Estimates, from a fitted model

# ML-estimated shear wave velocity [km·s⁻¹]; ML-estimated formation enthalpy [eV/atom]
PbS2 1.9 -0.36
NbTe4Rh 1.8 -0.45
Eu$_3$Zn$_3$As$_4$ 2.3 -1.00
Sn0.91Al0.09 1.5 -0.06
Yb0.3Ho0.7 1.4 -0.03
Y$_2$CdGe$_2$ 2.8 -0.79
Cu$_2$Ga$_{0.04}$Ge$_{0.96}$Se$_3$ 2.0 -0.30
CdGaCuSe$_3$ 2.0 -0.61